Q: What does an ML model of the study of a defect (r²SCAN, against HSE06's band edges) give for P_Si in silicon (Fd3̄m) (remark: further charges may be stable)?
A: The mid-gap defect formation energy in the most favourable chemical-potential limit is 0.20 eV.

Task: estimate the ML model of the study of a defect (r²SCAN, against HSE06's band edges) result for Rh on Se's site in Pb2In3PaSe6 (Pccm) (remark: further charges may be stable).
Answer: mid-gap defect formation energy in the most favourable chemical-potential limit 1.81 eV

Task: estimate the ML-r²SCAN with HSE06 band edges result for Va_O in cesium nickel tungsten oxide Cs₂Ni₂W₃O₁₂ (P2₁3) (in the growth that favours it most) (remark: further charges may be stable).
Answer: defect formation energy at mid-gap 1.49 eV

Q: What does an ML model of the study of a defect (r²SCAN, against HSE06's band edges) give for Mg_Cu in Cu₆S₈Se₄Sn₃Zn₃ (Cm) (remark: further charges may be stable)?
A: The mid-gap defect formation energy in the most favourable chemical-potential limit is 0.51 eV.

Q: What does ML-r²SCAN with HSE06 band edges give for Fe_Sb in AsS₂SbSe (Pnma) (in the growth that favours it most) (remark: further charges may be stable)?
A: The defect formation energy at mid-gap is 0.85 eV.

Task: estimate the ML-r²SCAN+rVV10 with HSE06 band edges result for Mn on Bi's site in Bi2Se2S (Pnma) (in the growth that favours it most) (remark: further charges may be stable).
Answer: defect formation energy at mid-gap 0.78 eV

Task: estimate the ML model of the study of a defect (r²SCAN, against HSE06's band edges, with one trapped carrier's self-interaction removed) result for Ga_Ti in GeO₄Ti (P3₁21) (remark: further charges may be stable).
Answer: mid-gap defect formation energy in the most favourable chemical-potential limit 1.03 eV

Q: What does ML-r²SCAN with HSE06 band edges give for Nb_Ti in barium titanium oxide Ba₃Ti₂O₇ (Fmm2) (in the growth that favours it most) (remark: further charges may be stable)?
A: The defect formation energy at mid-gap is -0.85 eV.

Task: estimate the ML model of the study of a defect (r²SCAN, against HSE06's band edges) result for N_Se in boron diselenide (P2₁/c) (remark: further charges may be stable).
Answer: mid-gap defect formation energy in the most favourable chemical-potential limit 2.30 eV

Q: What does an ML model of the study of a defect (r²SCAN+rVV10, against HSE06's band edges) give for interstitial Ni in ZrSnO3 (R-3) (remark: further charges may be stable)?
A: The mid-gap defect formation energy in the most favourable chemical-potential limit is 1.84 eV.

Q: What does an ML model of the study of a defect (r²SCAN, against HSE06's band edges) give for Liᵢ in beryllium oxide (P6₃mc) (remark: further charges may be stable)?
A: The mid-gap defect formation energy in the most favourable chemical-potential limit is 2.16 eV.

Q: What does ML-r²SCAN+rVV10 with HSE06 band edges give for Hᵢ in B₂BaSe₄ (Cccm) (in the growth that favours it most) (remark: further charges may be stable)?
A: The defect formation energy at mid-gap is 1.72 eV.

Task: estimate the ML model of the study of a defect (r²SCAN+rVV10, against HSE06's band edges) result for S_Br in potassium lead bromide K₂Pb₃Br₈ (C2/m) (remark: further charges may be stable).
Answer: mid-gap defect formation energy in the most favourable chemical-potential limit 0.57 eV

Q: What does ML-r²SCAN+rVV10 with HSE06 band edges give for Nb on Ti's site in TiS2 (P-3m1) (in the growth that favours it most) (remark: further charges may be stable)?
A: The defect formation energy at mid-gap is 0.30 eV.

Task: estimate the ML-r²SCAN with HSE06 band edges result for Clᵢ in FMgSbSr (P4/nmm) (in the growth that favours it most) (remark: further charges may be stable).
Answer: defect formation energy at mid-gap 2.23 eV

Q: What does ML-r²SCAN with HSE06 band edges give for F_Te in iron ditelluride (Pnnm) (in the growth that favours it most) (remark: further charges may be stable)?
A: The defect formation energy at mid-gap is 2.42 eV.

Task: estimate the ML model of the study of a defect (r²SCAN+rVV10, against HSE06's band edges, with one trapped carrier's self-interaction removed) result for Y_Pb in lead(II) oxide (Pbcm) (remark: further charges may be stable).
Answer: mid-gap defect formation energy in the most favourable chemical-potential limit 0.95 eV

Q: What does ML-r²SCAN+rVV10 with HSE06 band edges give for Va_Te in As₂Ca₂Te₅ (Pnnm) (in the growth that favours it most) (remark: further charges may be stable)?
A: The defect formation energy at mid-gap is 1.27 eV.

Q: What does ML-r²SCAN with HSE06 band edges give for Te on O's site in Sr4RhTaO8 (Cmmm) (in the growth that favours it most) (remark: further charges may be stable)?
A: The defect formation energy at mid-gap is 3.93 eV.

Q: What does an ML model of the study of a defect (r²SCAN, against HSE06's band edges) give for Ce on Ga's site in Ca3Ga2Sb4 (C2/c) (remark: further charges may be stable)?
A: The mid-gap defect formation energy in the most favourable chemical-potential limit is 1.94 eV.

Q: What does an ML model of the study of a defect (r²SCAN+rVV10, against HSE06's band edges) give for Sᵢ in ordered Hg₀.₄Cd₀.₄Zn₀.₂Se (I4̄m2) (remark: further charges may be stable)?
A: The mid-gap defect formation energy in the most favourable chemical-potential limit is 1.43 eV.

Q: What does ML-r²SCAN+rVV10 with HSE06 band edges give for Va_Sn in bismuth tin telluride Bi₄SnTe₇ (P3̄m1) (in the growth that favours it most) (remark: further charges may be stable)?
A: The defect formation energy at mid-gap is 0.04 eV.

Task: estimate the ML-r²SCAN with HSE06 band edges result for Co_Si in BaMgO₈Si₂Sr₂ (P3̄m1) (in the growth that favours it most) (remark: further charges may be stable).
Answer: defect formation energy at mid-gap 0.09 eV

Task: estimate the ML-r²SCAN with HSE06 band edges result for Zr on Y's site in Y3IrO6 (R-3) (in the growth that favours it most) (remark: further charges may be stable).
Answer: defect formation energy at mid-gap 2.03 eV

Q: What does ML-r²SCAN+rVV10 with HSE06 band edges give for O_Sb in ordered In₀.₇₅Al₀.₂₅Sb (P4̄3m) (in the growth that favours it most) (remark: further charges may be stable)?
A: The defect formation energy at mid-gap is 3.75 eV.

Q: What does an ML model of the study of a defect (r²SCAN, against HSE06's band edges) give for interstitial Li in YBiO3 (R3c) (remark: further charges may be stable)?
A: The mid-gap defect formation energy in the most favourable chemical-potential limit is 1.21 eV.

Q: What does ML-r²SCAN with HSE06 band edges give for Va_O in Mg₈O₉ (R3̄m) (in the growth that favours it most) (remark: further charges may be stable)?
A: The defect formation energy at mid-gap is 0.85 eV.

Task: estimate the ML-r²SCAN+rVV10 with HSE06 band edges result for F_Se in gallium selenide (P6₃/mmc) (in the growth that favours it most) (remark: further charges may be stable).
Answer: defect formation energy at mid-gap 1.66 eV

Q: What does an ML model of the study of a defect (r²SCAN, against HSE06's band edges) give for Coᵢ in BiGd₃O₁₂Se₂ (P1̄) (remark: further charges may be stable)?
A: The mid-gap defect formation energy in the most favourable chemical-potential limit is 2.50 eV.

Q: What does ML-r²SCAN+rVV10 with HSE06 band edges give for F_Te in GeInTe₃ (P3̄1m) (in the growth that favours it most) (remark: further charges may be stable)?
A: The defect formation energy at mid-gap is 0.91 eV.

Task: estimate the ML-r²SCAN with HSE06 band edges result for Nᵢ in BGa₂N₃ (Imm2) (in the growth that favours it most) (remark: further charges may be stable).
Answer: defect formation energy at mid-gap 4.45 eV

Q: What does ML-r²SCAN with HSE06 band edges give for Sr on Mg's site in Sr2Mg(BO3)2 (C2/m) (in the growth that favours it most) (remark: further charges may be stable)?
A: The defect formation energy at mid-gap is 1.60 eV.